Estimated by a model fitted to DFT

ML-predicted HSE06 gives substitutional molybdenum on the hafnium sublattice next to sodium at a hafnium site in baddeleyite-type HfO2 (remark: shallow levels aren't counted) a transition level above valence band (+2/+1) of 0.44 eV.
ML-HSE06 gives the Au_C substitutional defect paired with substitutional Al on the Si site at nearest-neighbour distance in zinc-blende SiC (remark: shallow levels aren't counted) a ε(+1/0) − E_V of 0.62 eV.
ML-estimated HSE06 predicts that a complex of substitutional Mg on the Al site and Li at a site normally held by Al at nearest-neighbour separation in theta-Al2O3 (remark: shallow levels aren't counted) has an energy of the -1/-2 transition above the valence band top of 1.68 eV.
ML-estimated HSE06 gives a complex of N on the O site and a W_Zr substitution in monoclinic ZrO2 (P21/c) (remark: shallow levels aren't counted) a -1/-2 ionization level above the VBM of 5.07 eV.
estimated HSE06 gives the nearest-neighbour configuration of an extra Na atom between lattice sites and Cl at an interstitial site in cubic ZnSe (remark: shallow levels aren't counted) a +2/+1 thermodynamic level (from VBM) of 0.3 eV.
estimated HSE06 gives a Ti atom occupying a B site paired with a vacant B site in bulk hexagonal BN (remark: shallow levels aren't counted) a transition level above valence band (-1/-2) of 3.85 eV.
ML-estimated HSE06 predicts that an In atom occupying an Al site next to P in place of one Al atom in wurtzite AlN (remark: shallow levels aren't counted) has a transition level above valence band (+2/0) of 3.83 eV.
surrogate HSE06 gives a single Cu interstitial in the first coordination shell of Ti occupying one Mo site in 2H-MoS2 (P63/mmc) (remark: shallow levels aren't counted) a 0/-1 charge-state transition energy above the VBM of 0.2 eV.